Approximate values from a learned model.

When the (021) surface of Ba2LaPuO6 (P-1) is calculated with an ML model of the study of adsorption in HSE06 (starting from r2SCAN's structures), the HCOO adsorption energy (HSE06) is -1.33 eV.